# Machine-learning estimates for possibly hypothetical materials (not simulated directly)

barium strontium titanium fluoride BaSrTiF8 (C2/m, no. 12) | ML-r2SCAN and HSE06 | static dielectric constant κ: 10.4
K3GdB6H24 (P21/c, no. 14) | ML-r2SCAN and HSE06 | static dielectric constant κ: 5.95
rubidium cobalt hydride Rb3CoH5 (P4/mbm, no. 127) | ML-r2SCAN meta-GGA | static dielectric constant κ: 8.4
BrO2F (P212121, no. 19) | ML-r2SCAN and r2SCAN+rVV10 | static dielectric constant κ: 8.3
TiSi2N4 (P63mc, no. 186) | ML-r2SCANh | static dielectric constant κ: 15.5
Na3SnO8 (I-42m, no. 121) | ML-r2SCAN meta-GGA | static dielectric constant κ: 8.7
Ga2LuLaGeO7 (Cmc21, no. 36) | ML-r2SCAN meta-GGA | static dielectric constant κ: 13.8
Li2BaPbO4 (P63cm) | ML-r2SCAN meta-GGA | static dielectric constant κ: 13.3
strontium aluminum vanadium oxide Sr2AlVO6 (Cm, no. 8) | ML-r2SCANh | static dielectric constant κ: 27.3
Mg4SiPN3 (P1, no. 1) | ML-r2SCAN meta-GGA | static dielectric constant κ: 13.4
SbO3H (P-1, no. 2) | ML-r2SCAN meta-GGA | static dielectric constant κ: 7.5
Mg2Sr3BaH4F16 (I-4, no. 82) | ML-r2SCAN meta-GGA | static dielectric constant κ: 9.3
zinc rhenium nitride ZnRe2N4 (Imm2, no. 44) | ML-r2SCANh | static dielectric constant κ: 18.1
K2NaMg2AsO6 (I4/m) | ML-r2SCANh | static dielectric constant κ: 8.7
Ga2Tl3Rb3Se5S6 (C2/m, no. 12) | ML-r2SCANh | static dielectric constant κ: 14.0
CrTaF6 (R-3) | ML-r2SCAN+U and HSE06 | static dielectric constant κ: 5.51
Ca3Hf2O7 (Fmm2) | ML-r2SCAN meta-GGA | static dielectric constant κ: 24.2
BiScO3 (bismuth scandate) (Pmc21, no. 26) | ML-r2SCAN meta-GGA | static dielectric constant κ: 36.5
ZnGa2VO6 (C2/c) | ML-r2SCAN+U, with HSE06's ε∞ | static dielectric constant κ: 16.0
gadolinium iron gallium sulfide Gd3FeGaS7 (P63, no. 173) | ML-r2SCAN meta-GGA | static dielectric constant κ: 17.9
NaB5C (P4mm, no. 99) | ML-HSE06 hybrid DFT | static dielectric constant κ: 8.4
Bi2SnTe4 (Cmcm) | ML-r2SCAN and r2SCAN+rVV10 | static dielectric constant κ: 151
In20Al10Te11S22 (C2, no. 5) | ML-r2SCAN+U and HSE06 | static dielectric constant κ: 11.3
TaV2SnCO10 (P-1) | ML-r2SCAN and r2SCAN+rVV10 | static dielectric constant κ: 16.1